Within ML-r2SCAN with HSE06 band edges, a TiAl3/CdSe(000-1) stack (remark: this method failed a lab check) is found to have a Schottky barrier to the conduction band of 0.0 eV.

Within ML-r2SCAN+U+rVV10, a (20-1)-oriented surface of WLuCa2O6 (C2/m, #12) is found to have a surface energy of 1.4 J m⁻².

TaRb2OCl5 (I4mm, #107) was studied in ML-r2SCAN+rVV10, where its electron effective mass equals 1.7 m0.

Within an ML model of a learned potential, 72.6MgO·19Al2O3·8.3SiO2 glass is found to have a mass per unit volume of 2.9 g/cm3.

Within ML-RPBE, a (001)-oriented surface of Cr8Ti2Sb6C13 (I4/mcm, #140) is found to have a RPBE adsorption energy of S of 0.2 eV.

Within ML-r2SCAN+rVV10, 1L Bi2Te3 contacted by RhTe2 is found to have an unrelaxed work of separation W_sep of 0.3 J m⁻².

Within ML-r²SCAN, Na3CrH7 (Cm) is found to have an electron effective mass of 1.5 m0.

Within ML-r2SCAN with HSE06 band edges, Y_Ho in CuHoS2 (Pnma, #62) (remark: further charges may be stable; 4f levels left out) is found to have a (+1/0) charge transition level above the VBM of 0.0 eV.

Within ML-r²SCAN, Zr4O11H6 (Ibam, #72) is found to have an estimated bandgap of 4.2 eV.

Within ML-r2SCAN+rVV10, ZnNiCl4 (R-3m, #166) (temperature: 300) is found to have a r2SCAN-BTE orientationally averaged lattice thermal conductivity at room temperature in the isotopically pure limit of 5 W/mK.

GaMoN2 (P63mc) was studied in ML-r²SCAN, where its G equals 121 GPa.

Within ML-r²SCAN, 62.1SiO2·23.4Sc2O3·14.5Y2O3 glass (remark: a learned potential made the glass) is found to have a formation energy of -3.4 eV atom⁻¹.